Neural-network predictions for materials that may not exist (not first-principles results)

Compound & Symmetry & System & Method & Remark & Result \\
\hline
Ca3Ge2PbF18 & C2/c & - & ML-DFT-r2SCAN & - & high-frequency dielectric constant 2.19 \\
IrNiTa2 & I4/mmm & - & ML-DFT-r2SCAN & - & intraband plasma frequency 6.28 eV \\
amorphous Ta56Pa27Si17 oxide & - & - & ML-DFT-r2SCAN & a learned potential made the glass & per-atom formation energy -2.95 eV/atom \\
rhenium (0001)/tungsten trioxide (001) interface & - & - & ML-r2SCAN+rVV10 with HSE06 band edges & - & ΦBn 0.21 eV \\
SeIrO4(100) slab & I41md & - & ML-DFT-r2SCAN & - & work function Φ 5.85 eV \\
SnTi2Hf3B8 & P-6m2 & - & ML-DFT-r2SCAN & - & electrical resistivity at 300 K 10.9 μΩ·cm \\
Sn2LaNaO6 & C2/m & - & ML-DFT-r2SCAN & - & modulus of rigidity 40.6 GPa \\
In2Ga4SiTe3Pt & P2/m & - & ML-DFT-HSE06 & - & predicted E_gap 0.26 eV \\
GaNbCa2F5 & Ima2 & - & ML-r2SCAN+U & - & modulus of rigidity 25.7 GPa \\
SnAu2K2S4(101) slab & P-1 & - & ML-r2SCAN+rVV10 & - & surface energy γ 0.32 J/m2 \\
Ta15As2S13 & P6322 & - & ML-DFT-HSE06 & - & predicted E_gap 0.00 eV \\
glassy Ga–Si–As–S (6 at.% Ga, 32 at.% Si, 41 at.% As and 21 at.% S) & - & - & ML-r2SCAN+D3 & a learned potential made the glass & predicted band gap Eg excluding band-tail states 1.68 eV \\
CaMg2Ac9 & R-3m & (0001) surface & ML-DFT-r2SCAN & - & work function Φ 2.94 eV \\
In0.1875Al0.125Ga0.6875As/Cd0.125Mg0.875S0.4375Se0.5625 heterojunction on GaAs(001) & - & - & ML-HSE06 with spin–orbit coupling & this method failed a lab check & valence band lineup (In0.1875Al0.125Ga0.6875As measured from Cd0.125Mg0.875S0.4375Se0.5625) 1.86 eV \\
platinum (100) (Fm-3m)/lanthanum phosphide (100) (Fm-3m) & - & - & ML-r2SCAN+rVV10 with HSE06 band edges & this method failed a lab check & ΦBn -0.30 eV \\
In0.5Ga0.5As/In0.3125Al0.6875As0.5Sb0.5 on GaSb(001) & - & - & ML-HSE06 with spin–orbit coupling & this method failed a lab check & valence band lineup (In0.5Ga0.5As measured from In0.3125Al0.6875As0.5Sb0.5) 0.09 eV \\
Sn7Te5Au4S6 & Pmm2 & - & ML-r2SCAN+rVV10 & - & bulk modulus B 43.4 GPa \\
PtCa4O6 & R-3c & - & ML-GW (G0W0@r2SCAN) & - & predicted E_gap 4.63 eV \\
Mo3Zn/a-HfSiO4 & - & - & ML-DFT-r2SCAN & a learned potential made the glass; this method failed a lab check & Φm,eff 4.15 eV \\
AlNb2O2(103) slab & I4/mmm & - & ML-DFT-r2SCAN & - & work function Φ 3.97 eV \\
Sc2Si2O7 & Fd-3m & P at the Si position (PSi) & an ML model of the study of a defect (r2SCAN, against HSE06's band edges, with one trapped carrier's self-interaction removed) & further charges may be stable & ΔEf of the defect at midgap under optimal growth conditions for its formation 0.84 eV \\
SIn2P2(100) slab & P21/m & from the bulk band edges & ML-r2SCAN+rVV10 & - & valence band maximum below the vacuum level 5.20 eV \\
LaC2 on 3C-SiC(110) & - & - & ML-r2SCAN with HSE06 band edges & this method failed a lab check & ΦBn 0.68 eV \\
PaHf2Si2Ge3 & P422 & Si_Pa + Pa_Si antisite pair, charge: 0 & ML-DFT-r2SCAN & - & total energy change on exchanging the positions of two nearby atoms 3.33 eV \\